We used a machine-learned model to estimate what the named method would give for every value below; these are not calculations or measurements. Some random noise has been added.

We report the surrogate HSE06 neutral-pair binding energy for the Sc-on-In substitution in the first coordination shell of the O_P substitutional defect in zinc-blende InP as 0.95 eV.
The surrogate r2SCAN prediction for the segregation energy (dopant energy at the best interface site minus that inside the semiconductor) of an interface between PdGe and Si(111) containing the C interstitial (remark: an idealized interface) is about -1.3 eV.
The total vacancy-dopant binding energy for a vacancy whose nearest neighbours include two Se and two Be in germanium (remark: all defects neutral), according to surrogate HSE06, is 6.0 eV.
For reference, the surrogate HSE06 neutral-pair binding energy for Au at a site normally held by B paired with interstitial Cu at nearest-neighbour distance in BN (P63/mmc) is 5.50 eV.
The surrogate HSE06 value of the pair binding energy (neutral charge states, negative if unbound) for the Ge_Si substitutional defect and a single Pd atom replacing Si on neighbouring sites in 4H-SiC is 0.72 eV.
The pair stabilization energy (energy saved by combining two neutral defects into a neutral complex) that surrogate HSE06 assigns to rutile SnO2 containing Be at a site normally held by Sn and a single Sn vacancy as nearest neighbours is 2.1 eV.
For the neutral binding energy (referenced to the two isolated neutral defects, positive if pairing is favoured) for a complex of the Zn interstitial and the Cu interstitial at nearest-neighbour separation in Si (Fd-3m), the surrogate HSE06 value is 0.7 eV.
The surrogate r2SCAN value of the interface segregation energy (referenced to the dopant inside the semiconductor, negative if the best interface site attracts it) for the Au interstitial at an interface site in the Sr/Si(111) stack (remark: an idealized interface) is about -4.1 eV.
